1. Pt<sub>7</sub>Be<sub>4</sub>Ge<sub>6</sub> [Im-3m]: ML-r²SCAN imaginary part of the dielectric function at 633 nm 25.7